Values estimated by a neural network:

Compound  Space group  System  Method  Work function φ [eV]
Sn4In3O12  R3, No. 146  (10-14) face  ML-r2SCAN  5.05
LiPdGa2  Fm-3m  (331) surface  ML-r2SCAN+rVV10  3.82